1. BaF<sub>2</sub>(111) [Fm-3m] on PdO<sub>2</sub>(111) [Fm-3m]: ML-r²SCAN+rVV10 (remark: this method failed a lab check) work of separation 0.7 J/m²
2. CaO(100) [Fm-3m] on MgSiN<sub>2</sub>(010) [Pna2<sub>1</sub>]: ML-r²SCAN+rVV10 (remark: this method failed a lab check) work of separation 1.3 J/m²